Approximate values from a learned model for materials that may not exist (not calculations):

At the ML-r2SCAN+U level, Ir2HgBiO6 [P21/m] shows an enthalpy of formation of -0.90 eV atom⁻¹.

According to ML-r2SCAN+rVV10 with HSE06 band edges, the CuPd(110)/hafnium oxide (−111) (baddeleyite type) interface has a Schottky barrier height for electrons of 2.32 eV.

According to ML-r2SCAN+rVV10, bilayer Na2Pt(OH)6 (remark: this method failed a lab check) has an ideal work of separation of 0.620 J m-2.

At the ML-r2SCAN+rVV10 level, HgZn2NbKSe5 [Cm] shows a hole effective mass mp* of 1.06 m0.

At the ML-r2SCAN+rVV10 level, a-Si0.59P0.3B0.08Zr0.03O2.11 (remark: a learned potential made the glass) shows an elastic modulus of 58 GPa.

According to ML-HSEsol, MoBeN2 [P63/mmc] has an enthalpy of formation of -0.89 eV atom⁻¹.

At the ML-r2SCAN+rVV10 level, the Te4O9(0001) [R-3]/trinickel boride (010) [Pnma] interface (remark: this method failed a lab check) shows a work of separation W_sep of 2.07 J m-2.

At the ML-HSE level, Ga4Sb3As2 [Pmn21] shows an estimated VBM–CBM gap of 0.00 eV.

According to ML-HSE, Ga3LiCs2F12 [R-3m] has an estimated VBM–CBM gap of 8.04 eV.

At the ML-r²SCAN level, GdLi3S3(0001) [P-31m] shows an IP of 4.88 eV.

At the ML-r2SCAN+rVV10 with HSE06 band edges level, monolayer h-BN on Re(0001) (remark: this method failed a lab check) shows a Schottky barrier height for electrons of 2.15 eV.

According to ML-r²SCAN, Ga2Bi2Cs2O7 [P-3m1] has an enthalpy of formation of -1.73 eV atom⁻¹.

At the ML-HSE level, Ni4RaBaF12 [Pnnm] shows an estimated VBM–CBM gap of 6.10 eV.

At the ML-HSE level, GeAsTe3(10-17) [R-3] (from the bulk band edges) shows an IP of 5.03 eV.

At the ML-HSE level, ZnCu4Ge [C2/m] shows an estimated VBM–CBM gap of 0.00 eV.

According to ML-r²SCAN, a-La0.46Al0.28Nb0.26O1.76 (remark: a learned potential made the glass) has a static relative permittivity εr of 19.8.

According to ML-r²SCAN, Ta4Ba5O14 [Amm2] has a B0 of 139 GPa.

According to ML-r2SCAN with hybrid band edges, 4H-SiC with an a-Hf0.8Al0.2O1.9 overlayer (remark: a learned potential made the glass; this method failed a lab check) has a conduction band offset (insulator relative to the semiconductor) of 0.98 eV.

According to ML-r²SCAN, Na2Si2O5 [I4/m] has a direction-averaged phonon thermal conductivity of the isotopically pure crystal at 300 K from the Boltzmann transport equation with r2SCAN of 2.53 W m-1 K-1.

According to ML-r2SCAN+rVV10 with HSE06 band edges, V_{Se} in ZnMgTeSe [R3m] (remark: further charges may be stable) has an acceptor ionization energy (0/1-) of 2.15 eV.

According to ML-r²SCAN, dilute-limit Mo incorporation in palladium (Pd) [Fm-3m] has an impurity solution energy relative to its pure element of -0.71 eV.

According to ML-r²SCAN, GaLuO3 [R-3] has a direction-averaged phonon thermal conductivity of the isotopically pure crystal at 300 K from the Boltzmann transport equation with r2SCAN of 7.3 W m-1 K-1.

According to ML-r²SCAN, the scandium dodecaboride–InGaAs2(001) interface has an energy per unit interface area of 1.54 J m-2.

According to ML-r2SCAN+rVV10 with HSE06 band edges, 1L-MoS2 contacted by tungsten disilicide (110) (remark: this method failed a lab check) has a Schottky barrier height for electrons of 0.50 eV.

According to ML-r²SCAN, the (100) surface plane of phosphoric anhydride (P2O5) [P41212] (from the bulk band edges) has an IP of 10.55 eV.

At the ML-r²SCAN level, Fe2MoNbB4 [F-43m] shows an estimated VBM–CBM gap of 0.00 eV.

At the ML-r²SCAN level, the nickel diantimonide–F-terminated diamond(111) interface shows an energy per unit interface area of -4.80 J m-2.

According to ML-r2SCAN with HSE06 band edges, S_{As} in löllingite (iron diarsenide) (remark: further charges may be stable) has an acceptor ionization energy (0/1-) of 1.27 eV.

At the ML-r²SCAN level, Pd12CuZn4ScMg4 [Pm-3m] shows a B0 of 138 GPa.

According to ML-r²SCAN, MoHfSc2O8(201) [Cmmm] (from the bulk band edges) has an IP of 7.23 eV.

According to ML-r²SCAN, Gd4O5Br2 [P21] has a hole effective mass mp* of 5.4 m0.

According to ML-r²SCAN, WTi5N6(101) [C2/m] has a surface energy σ of 1.43 J m-2.